ML estimates for real and hypothetical materials (not simulated directly):

| Formula | Space group | System | Theory | Remark | Result |
|---|---|---|---|---|---|
| Pt3Sn (111)/Y2SiO5 (001) interface | - | - | ML-r²SCAN+rVV10 | this method failed a lab check | interfacial cleavage energy 1.10 J/m2 |
| Hg0.5Zn0.3125Mg0.1875Se–Hg0.0625Zn0.375Mg0.5625Se0.8125Te0.1875 heterointerface on InAs(001) | - | - | ML-HSE06+SOC | this method failed a lab check | hole barrier from Hg0.5Zn0.3125Mg0.1875Se into Hg0.0625Zn0.375Mg0.5625Se0.8125Te0.1875 0.19 eV |
| Al0.39Y0.37Zr0.24O1.62 glass | - | - | ML-r²SCAN+rVV10 | a learned potential made the glass | Young's modulus 129 GPa |
| Pr2YAlV2Co13 | Cmmm | - | ML-r2SCAN | - | K_0 129 GPa |
| Pb0.5Sr0.5SnO3–Pb0.5Ba0.5SnO3 heterointerface on Sr0.5Pb0.5SnO3(001) | - | - | an ML model of a dielectric-dependent hybrid+SOC | this method failed a lab check | hole barrier from Sr0.5Pb0.5SnO3 into Ba0.5Pb0.5SnO3 0.42 eV |
| body-centered cubic Li (110)/cubic SrTiO3 (110) interface | - | - | ML-r²SCAN+rVV10 | this method failed a lab check | work of separation (WoS) 1.81 J/m2 |
| LiGa(BO3)F | P-6 | - | ML-r²SCAN+rVV10 | - | estimated VBM–CBM gap 4.91 eV |
| MgCd4Te5 | R3m | Co on Cd's site, in the growth that favours it most | ML-r²SCAN+rVV10 with HSE06 band edges | further charges may be stable | defect formation enthalpy with the Fermi energy at midgap 0.49 eV |
| Ag5InF8 (silver indium fluoride) | C2 | - | ML-r2SCAN | without LO-TO splitting | maximum zone-center phonon frequency (no LO-TO splitting) 463 cm⁻¹ |
| Ca3Hg9P8Se4 | P-43m | - | ML-r2SCAN | - | mean κ_lat at 300 K with no phonon–isotope scattering (r2SCAN phonon BTE) 0.47 W/m-K |
| Tm5Tc2O12 (thulium technetium oxide) | C2 | - | ML-r2SCAN | - | conduction-band effective mass 13.1 m0 |
| Mg (0001)/KBr (110) interface | - | - | ML-r²SCAN+rVV10 | this method failed a lab check | interfacial cleavage energy 0.26 J/m2 |